In place of calculations or measurements, all entries below give a machine-learned model's estimate of what the named method would yield. Some random noise has been added.

Within surrogate hybrid DFT (HSE06), the pairing energy (neutral pair from neutral constituents, energy released on pairing) for a sulfur dopant on an oxygen site next to a chromium interstitial defect in alpha-aluminium oxide comes to about 0.12 eV.
The surrogate hybrid DFT (HSE06) prediction for the E_b for neutral pair from neutral constituents (positive if bound) of Cu-site Zr paired with Cu-site Ba in cuprite (dicopper oxide) is 1.35 eV.
With the surrogate hybrid DFT (HSE06) functional, the E_bind (neutral defects, energy released on pairing) for the (In_{Y}–H_{O}) defect complex in C-type yttria works out to 0.58 eV.
With surrogate hybrid DFT (HSE06), the binding energy Eb for neutral pair from neutral constituents (energy cost of separating the pair) for the Feᵢ-Znᵢ associate in 4H-SiC (P6₃mc) is 1.6 eV.
The surrogate hybrid DFT (HSE06) value of the binding energy (positive if they attract) (between neutral defects) for a complex of a N substitutional on O and a Ba substitutional on Sr (NO–BaSr) in antiferrodistortive SrTiO3 is 0.37 eV.
With the surrogate hybrid DFT (HSE06) functional, the binding energy (energy released when two neutral defects form a neutral pair) for a pair of adjacent defects in single-layer MoSe2 comprising the Ca-on-Mo substitution and one Cl atom adsorbed on the sheet works out to about 1.0 eV.
For the (B_i + Au_i) complex in gallium antimonide, the pairing energy (neutral pair from neutral constituents, positive if bound) expected from surrogate hybrid DFT (HSE06) is 1.1 eV.
Question: For Ta replacing Be neighboring Ta replacing Be (Ta_Be–Ta_Be) in wurtzite BeO (P63mc), what is the binding energy (positive if they attract) (between neutral defects) in surrogate hybrid DFT (HSE06)? Answer: about 0.46 eV.
With exchange and correlation described by surrogate hybrid DFT (HSE06), the binding energy E_b (positive means attraction) for neutral defects for Bi on O's site next to interstitial Ru in HfSiO4 (I41/amd) is about 4.75 eV.
Result for a pair made of sulfur on the oxygen site and fluorine on the oxygen site in beta-gallium oxide (C2/m), surrogate hybrid DFT (HSE06) level, binding energy (positive if they attract) (between neutral defects): -0.3 eV.
Property: E_bind (neutral pair from neutral constituents, energy cost of separating the pair); system: vanadium at the B position adjacent to H in an interstitial position in hexagonal BN; surrogate hybrid DFT (HSE06) value: 2.1 eV.
Surrogate hybrid DFT (HSE06) puts the binding energy (neutral pair relative to its separate neutral parts, positive if bound) for an added F atom on top of the layer adjacent to F on the Se sublattice in single-layer MoSe2 at 1.7 eV.
